Estimated by a model fitted to DFT

1. monoclinic hafnium oxide (P2_1/c, monoclinic), Pd hopping between interstitial positions, charge state 0: ML-r²SCAN migration barrier 2.37 eV
2. theta-alumina (C2/m, monoclinic), defect pair of a Si-on-Al substitution and a W-on-Al substitution: surrogate HSE (remark: shallow levels aren't counted) (+4/+3) defect level above the top of the valence band 1.26 eV
3. alpha-quartz SiO2 (P3221), P on Si's site next to interstitial K: ML-HSE binding energy of the complex ((P_Si-K_i)^-2 from P_Si^-1 + K_i^-1, isolated defects minus complex) 0.51 eV
4. zincite (zinc oxide), defect pair of a Sn-on-Zn substitution and a Te-on-O substitution: ML-estimated HSE (remark: shallow levels aren't counted) (+2/+1) defect level above the top of the valence band 2.38 eV